Neural-network predictions for materials that may not exist.

ML-r2SCAN run on MgSrGe (Pnma), V_Mg^0, Mg-rich growth conditions finished: E_f = 1.4 eV
ML-PBEsol run on Mo5CoIn3TaNa4 (R-3m) finished: shear elastic modulus = 21 GPa
ML-r²SCAN with HSE06 band edges run on Hf2Si/GaP(001) Schottky junction (remark: this method failed a lab check) finished: electron Schottky barrier = 1.0 eV
an ML model of a learned potential run on glassy silicon aluminum oxynitride (Si0.6Al0.4O1.592N0.138) finished: density = 2.5 g cm⁻³
an ML model of a dielectric-dependent hybrid with spin–orbit coupling run on LaAl0.75Sc0.25O3–SrHf0.75Sn0.25O3 heterointerface, (001) orientation, at the in-plane lattice constant of LaAlO3 (remark: this method failed a lab check) finished: CBM of SrHf0.75Sn0.25O3 relative to LaAl0.75Sc0.25O3 = 0.3 eV
ML-r2SCAN run on Ru6MgSi4 (P-6m2) finished: heat of formation = -0.4 eV atom⁻¹
ML-HSE06 with spin–orbit coupling run on In0.8125Ga0.1875P–MgSe heterointerface, (001) orientation, at the in-plane lattice constant of GaAs (remark: this method failed a lab check) finished: CBM of MgSe relative to In0.8125Ga0.1875P = 0.5 eV
ML-r²SCAN+rVV10 with HSE06 band edges run on F-43m ZnS(110) on P3121 B2O3(01-11) finished: VBM of ZnS relative to B2O3 = 2.9 eV
ML-r2SCAN run on Hf3NdTe6 (P-1), (010) surface plane finished: surface formation energy = 0.4 J/m^2
an ML model of a dielectric-dependent hybrid with spin–orbit coupling run on PbTiO3–K0.5Ag0.5Ta0.5Nb0.5O3 heterointerface, (001) orientation, at the in-plane lattice constant of SrTiO3 (remark: this method failed a lab check) finished: VBM of PbTiO3 relative to K0.5Ag0.5Ta0.5Nb0.5O3 = 0.8 eV
ML-r²SCAN+rVV10 run on Sr2Ge2SeS3 (P3m1) finished: hole effective mass = 0.7 m_e
ML-r²SCAN+rVV10 run on tetragonal Ti5Se4(100)/tetragonal SnO2(101) stack (remark: this method failed a lab check) finished: work of separation (WoS) = 1.8 J/m^2
ML-r²SCAN with HSE06 band edges run on ZrPd3/CdS(0001) Schottky junction (remark: this method failed a lab check) finished: electron Schottky barrier = 0.0 eV
ML-r2SCAN run on Rh8ZnTa4Ca3 (R3m) (remark: without LO-TO splitting) finished: highest phonon wavenumber at q = 0 (without LO–TO splitting) = 263 1/cm
ML-r2SCAN run on amorphous SiO2/HfO2 with an oxide layer of 75% Lu and 25% Sc (remark: a learned potential made the glass; this method failed a lab check; the HfO2 is largely crystalline) finished: threshold voltage shift = -0.22 V
ML-r2SCAN run on Ir3Tl/a-HfO2 stack (remark: a learned potential made the glass) finished: unrelaxed Wad = 0.6 J/m^2